Estimates, from a fitted model

Columns: ML-estimated bandgap [eV]; ML-estimated Debye temperature [K]; ML-estimated thermal expansion coefficient [10⁻⁶/K]; ML-estimated static dielectric constant
CsPbCClO3 | 4.00, 190, 23.5, 14.9
CaNi2WO6 | 2.64, 470, 10.7, 14.9
K2VNaCl6 | 2.56, 230, 27.9, 6.4
HfSeS | 1.51, 210, 12.3, 27.0
C5Cd3O5Cl | 3.79, 270, 13.7, 8.1
Ge2Ru | 0.36, 440, 10.5, 43.3
Li0.4Ag0.1GePb1.75S4 | 2.01, 200, 14.7, 32.6
Ba3MoO5I2 | 3.17, 190, 17.5, 9.9